Surrogate-model predictions

Fm-3m HfB12(111) on Fd-3m LaRu2(111)
functional: estimated r2SCAN+rVV10
work of separation (WoS): 4.64 J m⁻²

Pnma PdSi(011) on Cmcm YSi(010)
functional: estimated r2SCAN+rVV10
work of separation (WoS): 2.28 J m⁻²

LiZnN(100) (F-43m) on an AlAs(110) (F-43m) substrate
functional: estimated r2SCAN+rVV10
work of separation (WoS): 0.7 J m⁻²

ThRh$_3$(110) (Pm-3m) on a KZnF$_3$(110) (Pm-3m) substrate
functional: estimated r2SCAN+rVV10
remark: this method failed a lab check: work of separation
work of separation (WoS): 1.42 J m⁻²

I4/mmm Pa(101) on P63/mmc Tb(0001)
functional: estimated r2SCAN+rVV10
work of separation (WoS): 3.02 J m⁻²

LaTaO$_4$(100) (P2$_1$/c) on a La$_2$TiO$_5$(001) (Pnma) substrate
functional: estimated r2SCAN+rVV10
work of separation (WoS): 1.94 J m⁻²

thortveitite-type Sc$_2$Si$_2$O$_7$(110)–AgMg(110) interface
functional: estimated r2SCAN+rVV10
remark: this method failed a lab check: a work of adhesion's change between two substrates
interfacial cleavage energy: 0.94 J m⁻²

Ga$_2$O$_3$(0001) (R-3c) on an AlAsO$_4$(0001) (P3$_1$21) substrate
functional: estimated r2SCAN+rVV10
work of separation (WoS): 1.85 J m⁻²

fluorite-type CaF$_2$(110)–Ce(111) interface
functional: estimated r2SCAN+rVV10
remark: this method failed a lab check: a work of adhesion's change between two substrates
interfacial cleavage energy: 0.95 J m⁻²

Fe(100) (Im-3m) on an AlInAs$_2$(112) (P-4m2) [zincblende (110)] substrate
functional: estimated r2SCAN+rVV10
remark: this method failed a lab check: work of separation
work of separation (WoS): 2.39 J m⁻²

P63/mmc Ti2AlN(0001) on P-31m SrSb2O6(10-12)
functional: estimated r2SCAN+rVV10
remark: this method failed a lab check: work of separation
work of separation (WoS): 3.87 J m⁻²

I41md NbAs(101) on Cmcm ScGe(001)
functional: estimated r2SCAN+rVV10
work of separation (WoS): 2.16 J m⁻²

ZrNi$_3$(10-10) (P6$_3$/mmc) on a TaP(001) (I4$_1$md) substrate
functional: estimated r2SCAN+rVV10
work of separation (WoS): 5.09 J m⁻²

Fm-3m Ca(100) on Pm-3m VIr3(111)
functional: estimated r2SCAN+rVV10
work of separation (WoS): 2.74 J m⁻²

PtCoO$_2$(01-12) (R-3m) on a Cu(100) (Fm-3m) substrate
functional: estimated r2SCAN+rVV10
work of separation (WoS): 2.45 J m⁻²

Sc$_3$InN(111) (Pm-3m) on a PtTe(0001) (R-3m) substrate
functional: estimated r2SCAN+rVV10
work of separation (WoS): 1.84 J m⁻²

rock salt-type ZrC(110)–Au(001) interface
functional: estimated r2SCAN+rVV10
remark: this method has passed no lab check, and failed one on pairs that react
interfacial cleavage energy: 3.03 J m⁻²

Pm-3m SrHg(100) on I41md TaAs(103)
functional: estimated r2SCAN+rVV10
work of separation (WoS): 1.76 J m⁻²

NbO(100) (Pm-3m) on a Ti$_4$O$_5$(001) (I4/m) substrate
functional: estimated r2SCAN+rVV10
work of separation (WoS): 2.36 J m⁻²

NbRu(101) (P4/mmm) on a TaB(001) (Cmcm) substrate
functional: estimated r2SCAN+rVV10
work of separation (WoS): 4.97 J m⁻²

NiSb(10-10) (P6$_3$/mmc) on a LaTe(100) (Fm-3m) substrate
functional: estimated r2SCAN+rVV10
work of separation (WoS): 1.3 J m⁻²

Cu(111) (Fm-3m) on a BP(110) (F-43m) substrate
functional: estimated r2SCAN+rVV10
remark: this method failed a lab check: work of separation
work of separation (WoS): 2.43 J m⁻²

ZrGe$_2$(010) (Cmcm) on a TaN(10-11) (P-62m) substrate
functional: estimated r2SCAN+rVV10
work of separation (WoS): 2.94 J m⁻²

HfMo$_2$(110) (Fd-3m) on a Sr$_3$V$_2$O$_8$(01-12) (R-3m) substrate
functional: estimated r2SCAN+rVV10
remark: this method failed a lab check: work of separation
work of separation (WoS): 1.81 J m⁻²

P63mc Ru7B3(0001) on P-3m1 Li2CeP2(0001)
functional: estimated r2SCAN+rVV10
remark: this method failed a lab check: work of separation
work of separation (WoS): 2.46 J m⁻²

GeSe(001) (Pnma) on a BN(100) (F-43m) substrate
functional: estimated r2SCAN+rVV10
work of separation (WoS): 1.52 J m⁻²

CoAl(110) on HfSi(111) (FeB structure)
functional: estimated r2SCAN+rVV10
remark: this method has passed no lab check, and failed one on pairs that react
interfacial cleavage energy: 3.17 J m⁻²

VIr$_3$(110) (Pm-3m) on a TmTl(110) (Pm-3m) substrate
functional: estimated r2SCAN+rVV10
work of separation (WoS): 4.3 J m⁻²

4H SiC(11-20) on a Ta$_2$O$_5$(100) (C2/c) substrate
functional: estimated r2SCAN+rVV10
work of separation (WoS): 2.34 J m⁻²

P21/c MoO2(10-1) on Pm-3m Ni3Si(110)
functional: estimated r2SCAN+rVV10
work of separation (WoS): 2.27 J m⁻²

CaTiO$_3$(001) (Pnma) on a MgSc$_2$S$_4$(110) (Fd-3m) substrate
functional: estimated r2SCAN+rVV10
work of separation (WoS): 0.9 J m⁻²

BaMgF$_4$(010) (Cmc2$_1$) on a FeSe$_2$(101) (Pnnm) substrate
functional: estimated r2SCAN+rVV10
work of separation (WoS): 0.3 J m⁻²